ML estimates for possibly hypothetical materials

ML-HSE06 run on LuLiTeS (R3m) finished: high-frequency dielectric constant = 6.24
ML-r2SCAN+U and HSE06 run on N2H8VF5 (Pnma) finished: high-frequency dielectric constant = 2.21
ML-r²SCAN run on Hg6Sr8Ge3F36 (I-42m) finished: electronic part of the relative permittivity at the r²SCAN level = 2.65
ML-r²SCAN run on SnGa6Mg5Se9S6 (P31m) finished: electronic part of the relative permittivity at the r²SCAN level = 6.39
ML-HSE06 run on Hf3Sr4O10 (Cmce) finished: high-frequency dielectric constant = 3.69
ML-r²SCAN run on CaSr3P14Br2 (I41/acd) finished: electronic part of the relative permittivity at the r²SCAN level = 6.14
ML-r2SCAN and HSE06 run on RuIn2Cs9F18 (C2/m) finished: high-frequency dielectric constant = 2.24
ML-r²SCAN run on Ti2Ag3LiO6 (P6322) finished: electronic part of the relative permittivity at the r²SCAN level = 6.68